SrGa2P2 (P21/c) by ML-r2SCAN meta-GGA => conduction-band effective mass 0.6 m0
Cd4BeTe5 (I-4m2) by ML-HSE06 hybrid DFT => predicted band gap Eg 1.8 eV
junction between AgNbO3 and Ba0.5Ca0.5ZrO3, strained to K0.5Ag0.5TaO3 (001) by an ML model of a dielectric-dependent hybrid + spin-orbit coupling (remark: this method failed a lab check) => conduction-band edge of Ba0.5Ca0.5ZrO3 above that of AgNbO3 2.2 eV
ScGa3Sb4O16 (P1, triclinic) by ML-r2SCANh => electronic part of the relative permittivity (εel) 4.0
Mg2Zn3SeS4 (Pmm2, orthorhombic) by ML-r2SCAN meta-GGA => effective mass of holes 1.0 m0
MgZnBeO3 (C2/c, monoclinic) by ML-r2SCAN meta-GGA => total (electronic + ionic) dielectric constant 9
In2Ga6Sn (P-3m1, trigonal) by ML-r2SCAN meta-GGA => plasma frequency 6.8 eV
ordered GeTe0.5S0.5 (P21/m, monoclinic), neutral S vacancy defect, sulfur-rich environment by ML-r2SCAN meta-GGA => energy of formation 2.1 eV